Q: What does ML-DFT (r2SCAN) give for Fe14GaSi (iron gallium silicide) (space group Cmmm)?
A: The plasma energy is 4.52 eV.

Task: estimate the ML-DFT (r2SCAN) result for GeFeNi2 (space group I4/mmm).
Answer: plasma energy 5.33 eV

Task: estimate the ML-r²SCAN+rVV10 result for Sn2Se3 (tin sesquiselenide) (space group P21/m).
Answer: plasma energy 0.94 eV

Q: What does ML-DFT (r2SCAN) give for Sc3Zn8In3 (space group Immm)?
A: The plasma energy is 3.88 eV.

Q: What does ML-DFT (r2SCAN) give for the Rb-Pd-Bi compound Rb4PdBi (space group I-4m2)?
A: The plasma energy is 1.66 eV.

Q: What does ML-DFT (r2SCAN) give for La6PtN4 (lanthanum platinum nitride) (space group Cmcm)?
A: The plasma energy ħω_p (r2SCAN) is 2.48 eV.

Task: estimate the ML-DFT (r2SCAN) result for Cr3Ni4Si4 (chromium nickel silicide) (space group Immm).
Answer: plasma energy 1.83 eV

Task: estimate the ML-DFT (r2SCAN) result for Sc10ZnBi2IrRh14 (space group R-3m).
Answer: plasma energy 2.73 eV

Task: estimate the ML-DFT (r2SCAN) result for V2Sn16S5 (vanadium tin sulfide) (space group P-6m2).
Answer: plasma energy 2.65 eV

Task: estimate the ML-DFT (r2SCAN) result for the La-Cu-Pt-Ti compound LaCuPtTi2 (space group I-4m2).
Answer: plasma energy 3.07 eV

Q: What does ML-DFT (r2SCAN) give for CuCdCr4Se8 (space group F-43m)?
A: The plasma energy is 1.72 eV.

Task: estimate the ML-DFT (r2SCAN) result for NaLiPu2Ag2S6 (space group P21/m).
Answer: plasma energy 0.65 eV

Task: estimate the ML-DFT (r2SCAN) result for La2Ag2Si (lanthanum silver silicide) (space group C2/c).
Answer: plasma energy 2.08 eV

Q: What does ML-r²SCAN, from the Fermi surface give for Nb3Ir (space group Pm-3m)?
A: The ⟨ωp⟩ is 4.94 eV.

Q: What does ML-DFT (r2SCAN) give for the La-Mg-Al-Co compound LaMg2Al3Co3 (space group C2/m)?
A: The plasma energy is 2.35 eV.

Q: What does ML-DFT (r2SCAN) give for the Li-Cr-Al compound Li2CrAl3 (space group P63/mmc)?
A: The plasma energy is 3.26 eV.

Q: What does ML-DFT (r2SCAN) give for La3Ti18Ge25Ru30W3 (space group P63/mmc)?
A: The plasma energy is 1.52 eV.

Task: estimate the ML-DFT (r2SCAN) result for Mg16RhIn12 (space group Cm).
Answer: plasma energy 4.11 eV

Q: What does ML-DFT (r2SCAN) give for AlCo8Si2 (aluminum cobalt silicide) (space group Immm)?
A: The plasma energy is 4.16 eV.

Task: estimate the ML-DFT (r2SCAN) result for Mo2RuCrPt2Ga2 (space group P-4m2).
Answer: plasma energy 3.10 eV

Task: estimate the ML-r²SCAN+rVV10 result for PbPtTe (space group P213).
Answer: plasma energy 1.70 eV

Q: What does ML-r²SCAN, from the Fermi surface give for the Sc-La-Al compound Sc13La4Al3 (space group P42/nmc)?
A: The ⟨ωp⟩ is 1.40 eV.

Task: estimate the ML-DFT (r2SCAN) result for ZrHfCoCu (space group F-43m).
Answer: plasma energy 3.59 eV

Q: What does ML-DFT (r2SCAN) give for the Ba-Pd-Ru compound Ba2PdRu7 (space group I41md)?
A: The plasma energy is 3.22 eV.